Machine-learning estimates, not calculations

Crystal & Theory & Remark & Result \\
\hline
F-43m TiNiSn (100) covered by Pm-3m Pd$_{3}$Sn (100) & ML-estimated r2SCAN+rVV10 & this method failed a lab check: work of separation & ideal work of separation (W$_{sep}$) 3.3 J m-2 \\
CrB-structured VB (111)–Li (110) interface & ML-estimated r2SCAN+rVV10 & this method has passed no lab check, and failed one on pairs that react & separation work 2.18 J m-2 \\
Pm-3m BaSnO$_{3}$ (110) covered by I4/mmm In (110) & ML-estimated r2SCAN+rVV10 & this method failed a lab check: work of separation & ideal work of separation (W$_{sep}$) 1.1 J m-2 \\
Pnma MoGe$_{2}$ (101) covered by Fm-3m Ag (100) & ML-estimated r2SCAN+rVV10 & - & ideal work of separation (W$_{sep}$) 2.15 J m-2 \\
6H SiC(0001)B on R-3m KPrO2(0001) & ML-estimated r2SCAN+rVV10 & - & ideal work of separation (W$_{sep}$) 1.05 J m-2 \\
I4/mmm Bi$_{2}$O$_{2}$Te (112) covered by Pm-3m SrTl (110) & ML-estimated r2SCAN+rVV10 & this method failed a lab check: work of separation & ideal work of separation (W$_{sep}$) 1.48 J m-2 \\
P63mc ZnO(0001)A on 4H SiC(0001)B & ML-estimated r2SCAN+rVV10 & - & ideal work of separation (W$_{sep}$) 5.78 J m-2 \\
Cmc2$_{1}$ Si$_{2}$N$_{2}$O (110) covered by I4/mmm Li$_{2}$CN$_{2}$ (101) & ML-estimated r2SCAN+rVV10 & - & ideal work of separation (W$_{sep}$) 1.79 J m-2 \\